Q: What does ML-r²SCAN give for YSc8Ga8Rh3O28 (P1)?
A: The r2SCAN high-frequency relative permittivity is 5.05.

Task: estimate the ML-HSE06 result for the (10-1) surface of Ba3RaGa2O6F2 (P21/c) (from the bulk band edges).
Answer: ionisation energy 5.26 eV

Q: What does ML-HSE06 give for La(OH)S (P2<sub>1</sub>/m)?
A: The estimated energy gap is 3.81 eV.

Q: What does ML-r2SCAN with HSE06 band edges give for TaNi2Ga on O-terminated diamond(111) (remark: this method failed a lab check)?
A: The n-type barrier height is 3.36 eV.

Task: estimate the ML-r²SCAN result for Ra<sub>2</sub>ZnSe<sub>2</sub>F<sub>2</sub> (P-4m2).
Answer: ε<sub>s</sub> 11.4

Task: estimate the ML-r²SCAN result for the a-SiO<sub>2</sub>/a-HfO<sub>2</sub> interface with La–Al oxide interlayer (cation ratio 75:25) (remark: a learned potential made the glass; this method failed a lab check; the HfO2 is largely crystalline).
Answer: ΔV<sub>th</sub> -0.507 V

Q: What does ML-r²SCAN give for CoSbSe (Pca2<sub>1</sub>)?
A: The effective mass of holes is 0.64 m_e.

Q: What does ML-r2SCAN with hybrid band edges give for the interface between a-B<sub>0.7</sub>Ga<sub>0.3</sub>O<sub>1.5</sub> and 4H-SiC (remark: a learned potential made the glass; this method failed a lab check)?
A: The conduction band offset (CBO, barrier for electrons) is 1.51 eV.

Q: What does ML-r²SCAN give for crystalline AuMo on top of a-ZrO<sub>2</sub>, with 2 interfacial O atoms per nm² (remark: a learned potential made the glass; this method failed a lab check)?
A: The effective gate work function φ<sub>m</sub>,eff is 4.58 eV.

Q: What does ML-r2SCAN+rVV10 with HSE06 band edges give for Os(0001)/brookite-structured TiO<sub>2</sub>(110)?
A: The n-type barrier height is 0.59 eV.

Task: estimate the ML-HSE06 + SOC result for In0.375Ga0.625P/In0.5Al0.5P on GaAs(001) (remark: this method failed a lab check).
Answer: conduction band discontinuity ΔE<sub>c</sub> (positive if higher in the second layer) -0.07 eV

Task: estimate the ML model of a dielectric-dependent hybrid + SOC result for the interface of PbHfO<sub>3</sub> with Sr<sub>0.5</sub>Pb<sub>0.5</sub>Sn<sub>0.25</sub>Ti<sub>0.75</sub>O<sub>3</sub>, pseudomorphic on La<sub>0.5</sub>Y<sub>0.5</sub>ScO<sub>3</sub>(001) (remark: this method failed a lab check).
Answer: conduction band discontinuity ΔE<sub>c</sub> (positive if higher in the second layer) -0.54 eV

Q: What does ML-r²SCAN give for the Ir<sub>2</sub>P/AlAs(001) metal-semiconductor junction?
A: The interface energy is 0.74 J m⁻².

Task: estimate the ML-r2SCAN+U result for CdMn<sub>2</sub>UO<sub>6</sub> (P1).
Answer: shear modulus μ 40.8 GPa

Task: estimate the ML-r2SCAN+rVV10 result for CsMgIrCl6 (P312).
Answer: effective mass of holes 9.4 m_e

Q: What does ML-r2SCAN with HSE06 band edges give for B at the Si position in SiC (P6<sub>3</sub>) (defect formation energy minimized over growth conditions) (remark: further charges may be stable)?
A: The defect formation energy with E<sub>F</sub> halfway between the VBM and CBM is 1.58 eV.

Q: What does ML-r2SCAN+rVV10 give for Na9Mg3Ta2SbO15 (P-1)?
A: The effective mass of holes is 8.8 m_e.

Q: What does ML-r2SCAN with hybrid band edges give for the interface between a-Al<sub>2</sub>Hf<sub>2</sub>O<sub>7</sub> and AlGaAs<sub>2</sub> (remark: a learned potential made the glass; this method failed a lab check)?
A: The conduction band offset (CBO, barrier for electrons) is 1.52 eV.

Task: estimate the ML-r²SCAN result for CsSr<sub>2</sub>ReO<sub>6</sub> (I4/m).
Answer: r2SCAN high-frequency relative permittivity 3.88

Task: estimate the ML-r²SCAN result for Ca<sub>2</sub>MgScSe<sub>4</sub> (Pc).
Answer: shear modulus μ 32.7 GPa

Q: What does ML-HSE06 give for the (010) face of InSb(P<sub>2</sub>O<sub>7</sub>)<sub>2</sub> (Pna2<sub>1</sub>) (from the bulk band edges)?
A: The ionisation energy is 11.23 eV.

Q: What does ML-r2SCAN+rVV10 give for the (100) face of AlSbSe<sub>4</sub> (I-4)?
A: The surface energy σ is 0.36 J m⁻².

Task: estimate the ML-r2SCAN+rVV10 result for bilayer InS (remark: this method failed a lab check).
Answer: work of adhesion 0.244 J m⁻²

Q: What does ML-r²SCAN give for ZrNi<sub>4</sub>As<sub>2</sub> (P4<sub>2</sub>/mnm)?
A: The plasma energy ħω_p is 3.01 eV.